Task: estimate the ML-r2SCAN+rVV10 result for a-Ge49Te32S12Si7 (remark: a learned potential made the glass).
Answer: formation energy 0.01 eV/atom

Task: estimate the ML-HSE06, on the structure from r2SCAN result for triclinic RbZr3Sn2O10 in P-1.
Answer: electronic permittivity in HSE06 3.61

Task: estimate the ML-r2SCAN with hybrid band edges result for amorphous Sc0.6Ta0.4O1.9 on monolayer MoS2 (remark: a learned potential made the glass; this method failed a lab check).
Answer: electron barrier 1.93 eV

Q: What does ML-r2SCAN meta-GGA give for monoclinic GdNdFe2Se4 in P21/m (remark: 4f levels left out)?
A: The estimated band gap is 0.21 eV.